According to ML-r²SCAN, B-Si-Mo glass (27 at.% Si and 4 at.% Mo, balance B) (remark: a learned potential made the glass; the modulus is about 15% above a fully relaxed glass's) has a Young's modulus of 163 GPa.

At the ML-r2SCAN+rVV10 level, silicon lanthanum aluminum oxide glass (Si$_{0.76}$La$_{0.17}$Al$_{0.07}$O$_{1.88}$) (remark: a learned potential made the glass) shows a Young's modulus of 67 GPa.

At the ML-r2SCAN+rVV10 level, amorphous Si90Ba10 oxynitride with 21% N (remark: a learned potential made the glass) shows a Young's modulus of 84 GPa.

At the ML-r²SCAN level, glassy Fe-Nb-Y-B (17 at.% Nb, 12 at.% Y and 7 at.% B, balance Fe) (remark: a learned potential made the glass; the modulus is about 15% above a fully relaxed glass's) shows a Young's modulus of 104 GPa.

According to ML-r2SCAN+rVV10, amorphous Zr39Hf36Lu16Ti9 oxide (remark: a learned potential made the glass) has a Young's modulus of 136 GPa.

At the ML-r2SCAN+rVV10 level, B$_{0.703}$N$_{0.297}$:H glass (36 at.% H, 2.651 g/cm3) (remark: a learned potential made the glass) shows a Young's modulus of 431 GPa.

According to ML-r2SCAN+rVV10, magnesium aluminum tantalum oxide glass (Al/(Mg+Al+Ta) = 0.24, Ta/(Mg+Al+Ta) = 0.22) (remark: a learned potential made the glass) has a Young's modulus of 127 GPa.

According to ML-r2SCAN+rVV10, S-Ta-Ge glass (24 at.% Ta and 21 at.% Ge, balance S) (remark: a learned potential made the glass) has a Young's modulus of 47.3 GPa.

At the ML-r2SCAN+rVV10 level, LaTiZrSiON glass (22.5 at.% La, 8.5 at.% Ti, 4.3 at.% Zr, 3.5 at.% Si, 51.5 at.% O and 9.8 at.% N) (remark: a learned potential made the glass) shows a Young's modulus of 91 GPa.

At the ML-r2SCAN+rVV10 level, Pb-Ge-P glass (32 at.% Ge and 24 at.% P, balance Pb) (remark: a learned potential made the glass) shows a Young's modulus of 37.7 GPa.

At the ML-r2SCAN+rVV10 level, Te-In-S glass (11 at.% In and 11 at.% S, balance Te) (remark: a learned potential made the glass) shows a Young's modulus of 21.0 GPa.

At the ML-r²SCAN level, glassy Ti-Zr (22 at.% Zr, balance Ti) (remark: a learned potential made the glass; the modulus is about 15% above a fully relaxed glass's) shows a Young's modulus of 78 GPa.

According to ML-r2SCAN+rVV10, amorphous Si68Lu32 oxynitride with 20% N (remark: a learned potential made the glass) has a Young's modulus of 105 GPa.

At the ML-r²SCAN level, glassy Fe-Zr-Ta (9 at.% Zr and 9 at.% Ta, balance Fe) (remark: a learned potential made the glass; the modulus is about 15% above a fully relaxed glass's) shows a Young's modulus of 134 GPa.

According to ML-r²SCAN, amorphous Co67P19W14 (remark: a learned potential made the glass; the modulus is about 15% above a fully relaxed glass's) has a Young's modulus of 181 GPa.

According to ML-r2SCAN+rVV10, Sn-doped ZnO glass (19 cation % Sn) (remark: a learned potential made the glass) has a Young's modulus of 102 GPa.

At the ML-r2SCAN+rVV10 level, silicon boron barium lanthanum oxide glass (B/(Si+B+Ba+La) = 0.18, Ba/(Si+B+Ba+La) = 0.17, La/(Si+B+Ba+La) = 0.05) (remark: a learned potential made the glass) shows a Young's modulus of 51.3 GPa.

At the ML-r2SCAN+rVV10 level, Te-Se-Sb glass (28 at.% Se and 9 at.% Sb, balance Te) (remark: a learned potential made the glass) shows a Young's modulus of 18.7 GPa.

According to ML-r2SCAN+rVV10, amorphous Nb49Al27Sb24 oxide (remark: a learned potential made the glass) has a Young's modulus of 85 GPa.

At the ML-r2SCAN+rVV10 level, tin aluminum germanium oxide glass (Al/(Sn+Al+Ge) = 0.2, Ge/(Sn+Al+Ge) = 0.08) (remark: a learned potential made the glass) shows a Young's modulus of 133 GPa.

According to ML-r2SCAN+rVV10, amorphous Mg87H13 at 1.821 g/cm³ (remark: a learned potential made the glass) has a Young's modulus of 38.9 GPa.

At the ML-r2SCAN+rVV10 level, tantalum zirconium lanthanum oxide glass (Zr/(Ta+Zr+La) = 0.39, La/(Ta+Zr+La) = 0.19) (remark: a learned potential made the glass) shows a Young's modulus of 106 GPa.

According to ML-r2SCAN+rVV10, calcium scandium phosphorus oxide glass (Sc/(Ca+Sc+P) = 0.47, P/(Ca+Sc+P) = 0.06) (remark: a learned potential made the glass) has a Young's modulus of 95 GPa.

According to ML-r2SCAN+rVV10, N-Mg-H glass (25 at.% Mg and 20 at.% H, balance N, 2.447 g/cm3) (remark: a learned potential made the glass) has a Young's modulus of 164 GPa.

According to ML-r2SCAN+rVV10, Te-Se-P glass (35 at.% Se and 4 at.% P, balance Te) (remark: a learned potential made the glass) has a Young's modulus of 17.3 GPa.

According to ML-r2SCAN+rVV10, aluminum bismuth oxide glass (Al$_{0.56}$Bi$_{0.44}$O$_{1.5}$) (remark: a learned potential made the glass) has a Young's modulus of 80 GPa.

According to ML-r2SCAN+rVV10, amorphous Si43P37C20 oxide (remark: a learned potential made the glass) has a Young's modulus of 54 GPa.

According to ML-r2SCAN+rVV10, hafnium yttrium oxide glass (Y/(Hf+Y) = 0.25) (remark: a learned potential made the glass) has a Young's modulus of 141 GPa.

At the ML-r2SCAN+rVV10 level, amorphous K63B24Si13 oxide (remark: a learned potential made the glass) shows a Young's modulus of 28.7 GPa.

According to ML-r2SCAN+rVV10, amorphous Al24Te76 (remark: a learned potential made the glass) has a Young's modulus of 22.1 GPa.

At the ML-r2SCAN+rVV10 level, amorphous B37N21Ta31Al11 at 2.801 g/cm³ (remark: a learned potential made the glass) shows a Young's modulus of 332 GPa.

At the ML-r2SCAN+rVV10 level, tungsten silicon oxide glass (W$_{0.87}$Si$_{0.13}$O$_{2.87}$) (remark: a learned potential made the glass) shows a Young's modulus of 39.4 GPa.